ML-r2SCAN meta-GGA predicts that Ca2AgRh3Sb4 (space group P-4m2) has an Im ε_inter at ħω = 3 eV of 6.91. ML-r2SCAN meta-GGA predicts that BaCoSbH2 (space group P63/mmc) has an Im ε_inter at ħω = 3 eV of 6.91.